Neural-network predictions for possibly hypothetical materials

With ML-r2SCAN, we obtain for TaGeMo5NF4 (space group P4mm) an E_coh with spin-orbit coupling of 5.48 eV per atom.
Calculations on KBr2F11 (space group I4/mcm, No. 140) with ML-HSE06 yield a predicted energy gap including spin-orbit interaction of 4.81 eV.
With ML-r2SCAN, we obtain for MgPdAu (space group Cm, No. 8) a Debye velocity of 2.30 km s⁻¹.
With ML-r2SCAN, we obtain for KCuCrSe2S (space group P2_1/m, No. 11) a ρ0λ product of 44.1 ×10⁻¹⁶ Ω m².
With ML-r2SCAN, we obtain for Mg2AgAl (space group Cmcm, No. 63) a ρλ along the most favorable axis of 13.4 ×10⁻¹⁶ Ω m².
With ML-r²SCAN+rVV10, we obtain for amorphous 70.5ZrO2·13.6La2O3·15.9HfO2 (remark: a learned potential made the glass) a cation coordination number (mean) of 6.61.
Calculations on Na16Ca8Hf7ZrSe32 (space group P-3m1) with ML-r2SCAN yield a cohesive energy Ec of 4.31 eV per atom.
Calculations on AgMgRuF6 (space group P-31c) with ML-r²SCAN+U yield an energy separation to the next conduction band of the same spin of 0.01 eV.